Surrogate-model predictions

| Formula | Case | Method | Complex binding energy ((B<sub>Al</sub>–N<sub>i</sub>)′ formed from B<sub>Al</sub><sup>×</sup> + N<sub>i</sub>′, isolated defects minus complex) [eV] |
|---|---|---|---|
| theta-Al<sub>2</sub>O<sub>3</sub> | B<sub>Al</sub>-N<sub>i</sub> | ML-HSE06 | 0.72 |